Rough figures, taken from calculations and perturbed at random

monoclinic HfO2, S_O-Y_Hf pair; approximate HSE06 (remark: a level of S_O–Y_Hf may be missing); location of ε(+3/+1) above the valence band edge: 1.49 eV